A fitted model's guesses for real and hypothetical materials (not calculations)

When hexagonal TaSi₂(101̄1) on CrB-type TaB(010), fit 2 is calculated with ML-r2SCAN+rVV10 (remark: this method failed a lab check), the work of separation is 4.95 J/m². We ran ML-r2SCAN+rVV10 on cubic CaS(100) on monoclinic ScTaO₄(110) (remark: this method failed a lab check) and found that its work of separation is 0.74 J/m². We ran ML-r2SCAN+rVV10 on orthorhombic SrGd₂O₄(100) on cubic LiBr(100) (remark: this method failed a lab check) and found that its work of separation is 0.67 J/m². When tetragonal PdHg(110) on tetragonal Zn₃P₂(001) is calculated with ML-r2SCAN+rVV10 (remark: this method failed a lab check), the work of separation is 1.30 J/m². We ran ML-r2SCAN+rVV10 on trigonal Ti₆O(0001) on body-centered cubic Mo(110) (remark: this method failed a lab check) and found that its work of separation is 5.39 J/m². When tetragonal TaRu(110) on α-V₃S(100) is calculated with ML-r2SCAN+rVV10 (remark: this method failed a lab check), the work of separation is 4.31 J/m². When trigonal HfS₂(0001) on tetragonal SrHCl(001) is calculated with ML-r2SCAN+rVV10 (remark: this method failed a lab check), the work of separation is 0.23 J/m². When tetragonal Cu₂ZnGeSe₄(101) on MAX-phase V₂GaC(0001), fit 2 is calculated with ML-r2SCAN+rVV10 (remark: this method failed a lab check), the work of separation is 3.16 J/m². When cubic RbCl(100) on monoclinic SrSiO₃(100), fit 2 is calculated with ML-r2SCAN+rVV10 (remark: this method failed a lab check), the work of separation is 0.50 J/m². We ran ML-r2SCAN+rVV10 on rhombohedral KPrTe₂(101̄4) on TiO₂(100) (P4₂/mnm) (remark: this method failed a lab check) and found that its work of separation is 0.64 J/m². We ran ML-r2SCAN+rVV10 on cubic YNiBi(110) on cubic TiN(100) (remark: this method failed a lab check) and found that its work of separation is 1.41 J/m². When hexagonal Pm(0001) on cubic CuI(110) is calculated with ML-r2SCAN+rVV10 (remark: this method failed a lab check), the work of separation is 1.67 J/m². When cubic RbCl(100) on rhombohedral perovskite LaCuO₃(011̄2) is calculated with ML-r2SCAN+rVV10 (remark: this method failed a lab check), the work of separation is 0.62 J/m². We ran ML-r2SCAN+rVV10 on rhombohedral Al₂O₃(011̄2) on orthorhombic PdP₂O₆(210) (remark: this method failed a lab check) and found that its work of separation is 1.21 J/m². We ran ML-r2SCAN+rVV10 on tetragonal SrO₂(001) on tetragonal K₂PtCl₄(111), fit 2 (remark: this method failed a lab check) and found that its work of separation is 0.30 J/m². We ran ML-r2SCAN+rVV10 on C2/c BiVO4(010) on Pnma BaSi2O5(100), fit 2 (remark: this method failed a lab check) and found that its work of separation is 0.47 J/m².